Estimated by a model fitted to DFT

Task: estimate the estimated r²SCAN+rVV10 result for tetragonal Ta2Se(001)/cubic LaNi2(100).
Answer: separation work 1.28 J/m²

Task: estimate the estimated r²SCAN+rVV10 result for the interface between Re(0001) and CaTiO3(100) (remark: this method failed a lab check: a work of adhesion's change between two substrates).
Answer: ideal work of separation (W_sep) 1.49 J/m²

Task: estimate the estimated r²SCAN+rVV10 result for Heusler Co2MnSn(110)/cuprite Cu2O(110) (remark: this method failed a lab check: work of separation).
Answer: separation work 2.22 J/m²

Q: What does estimated r²SCAN+rVV10 give for Sr(001) on W-ended WC(0001) (tungsten carbide structure) (remark: this method has passed no lab check, and failed one on pairs that react)?
A: The ideal work of separation (W_sep) is 1.83 J/m².